Estimated by a model fitted to DFT

ZnS (F-43m), Sc_Zn–V_Zn pair with charge -1, zinc-blende by ML-HSE06 -> activation energy for migration 1.45 eV
Sc2O3, interstitial Co atom in charge state +2, bixbyite by ML-predicted r2SCAN -> rate-limiting migration barrier 1.69 eV